These calculated values have been blurred a little, so none is exact

monoclinic HfO2, Sn–O defect pair (Sn(Hf)–O(i)) by approximate DFT-HSE06 -> trap level E_t − E_v (0/2−) 2.35 eV
alpha-Al2O3, Ga–Si defect pair (Ga(Al)–Si(Al)) by approximate DFT-HSE06 -> trap level E_t − E_v (+/−) 7.2 eV
cubic CaF2, La–H defect pair (La(Ca)–H(i)) by approximate DFT-HSE06 (remark: La_Ca–H_i(+2) is lower with its parts further apart) -> trap level E_t − E_v (2+/0) 5.24 eV
4H-SiC, carbon divacancy (Vac(C)–Vac(C)) by approximate DFT-HSE06 -> trap level E_t − E_v (3+/2+) 0.5 eV
m-ZrO2, F–vacancy defect pair (F(O)–Vac(O)) by approximate DFT-HSE06 -> trap level E_t − E_v (+/0) 4.98 eV
diamond cubic Si (Fd-3m), As–vacancy pair (E center) (As(Si)–Vac(Si)) by approximate DFT-HSE06 -> trap level E_t − E_v (0/−) 0.72 eV
wurtzite AlN, Hf–O defect pair (Hf(Al)–O(N)) by approximate DFT-HSE06 -> trap level E_t − E_v (+/0) 4.05 eV